Calculated results with some random noise added

monoclinic HfO2, W-on-Hf substitution in the first coordination shell of a single C atom replacing O by approximate HSE06 (remark: C_O–W_Hf can rearrange into a lower defect) → binding energy (positive if they attract) (C_O(-2) + W_Hf(-1) → C_O–W_Hf(-3)) -0.15 eV
monoclinic ZrO2, single F atom replacing O in the first coordination shell of the C_O substitutional defect by approximate HSE06 → charge-neutral pair binding energy 2.45 eV
germanium, substitutional N on the Ge site with Sb at a site normally held by Ge as its nearest neighbour by approximate HSE06 → binding energy (positive if they attract) (between neutral defects) 1.59 eV
zinc-blende GaAs, Be on Ga's site next to a vacancy of As by approximate HSE06 (remark: v_As can rearrange into a lower defect) → complex binding energy for total charge +2 0.82 eV
alpha-GaN, In on Ga's site next to Si on Ga's site by approximate HSE06 → complex binding energy with E_F at the conduction band's bottom 0.01 eV
α-Al2O3, Ca on Al's site next to Ca on Al's site by approximate HSE06 → defect-pair binding energy for Ca_Al(0) + Ca_Al(0) → Ca_Al–Ca_Al(0) 0.69 eV
α-quartz SiO2, C on O's site next to S on O's site by approximate HSE06 (remark: C_O–S_O(-2) has rearranged away from the named sites) → energy lowering upon pairing, C_O(-2) + S_O(0) → C_O–S_O(-2) 1.32 eV
Hf0.5Zr0.5O2 in hafnia's polar orthorhombic form, with Hf and Zr in alternate (001) planes, Y-on-Zr substitution as a nearest neighbour of Ta on the Hf sublattice by approximate HSE06 → energy lowering upon pairing, Ta_Hf(0) + Y_Zr(-1) → Ta_Hf–Y_Zr(-1) 0.33 eV
silicon, Zn at a site normally held by Si as a nearest neighbour of a single N atom replacing Si by approximate HSE06 → binding energy for E_F pinned at the conduction band's bottom 1.49 eV
crystalline InGaZnO4, with Ga and Zn ordered in rows, complex of substitutional Mg on the Zn sublattice and Zn at a Ga site by approximate HSE06 → binding energy (positive if they attract) (Mg_Zn(0) + Zn_Ga(-1) → Mg_Zn–Zn_Ga(-1)) 0.13 eV
wurtzite AlN, S_N-V_Al complex by approximate HSE06 (remark: S_N–v_Al can rearrange into a lower defect; v_Al can rearrange into a lower defect) → binding energy (positive if they attract) (Fermi level at mid-gap) 3.28 eV
orthorhombic Si2N2O, Al on Si's site next to a vacancy of N by approximate HSE06 (remark: Al_Si–v_N(+2) can rearrange into a lower defect; Al_Si–v_N can rearrange into a lower defect; v_N(+3) can rearrange into a lower defect; v_N can rearrange into a lower defect) → binding energy of the +2 complex 3.02 eV
bixbyite In2O3, Hf on In's site next to interstitial F by approximate HSE06 (remark: Hf_In–F_i can rearrange into a lower defect; F_i can rearrange into a lower defect) → pair binding energy (Hf_In(+1) + F_i(0) → Hf_In–F_i(+1)) 0.62 eV